Estimates, from a fitted model

For each compound: ML-estimated band gap [electron-volts]; ML-estimated mean atomic volume [Å^3]
In32Ir6O21, 1.05, 16.94
Zn$_{2}$B$_{2}$O$_{5}$, 4.37, 10.38
CsBiSO, 1.97, 28.3
Si$_{0.6}$Sn$_{0.4}$SbTe$_{3}$, 0.49, 31.6
KI$_{2}$Se$_{6}$, 1.82, 32.2
SnSe$_{0.96}$S$_{0.04}$, 0.87, 26.6
Sr$_{3}$InN$_{3}$ (P4/mmm), 1.21, 20.2
Dy0.03Ce0.97Cd3P3, 0.72, 23.4
V$_{2}$Ba$_{4}$Se$_{6}$O$_{21}$, 2.89, 16.03
N$_{0.9}$O$_{0.1}$, 4.35, 14.22
RbAl$_{2}$Cl$_{7}$, 7.15, 29.1
RbInTe$_{2}$O$_{6}$, 3.93, 16.89
CsAl$_{5}$PbO$_{9}$, 4.80, 14.85
Sn$_{1.01}$In$_{0.01}$Ga$_{0.01}$Te$_{0.8}$O$_{0.2}$, 0.41, 29.4
Al$_{0.06}$In$_{0.94}$N, 1.13, 15.10
K$_{0.3}$Na$_{0.7}$F, 10.69, 14.37
PbSe$_{0.8}$O$_{0.2}$, 0.39, 26.8
Zn$_{6}$Cl$_{2}$O$_{5}$, 3.65, 14.96
P$_{2}$S$_{2}$O$_{9}$, 6.02, 13.02
La$_{2}$InCuSe$_{4.92}$Sb$_{0.08}$, 1.46, 24.6
TlSiHO$_{3}$, 4.24, 14.32
Al0.8In1.2Se3, 2.28, 27.1
Rb$_{0.05}$K$_{0.95}$LaS$_{2}$ (R$\bar{3}$m), 3.80, 29.0
strontium nitride, 0.99, 22.8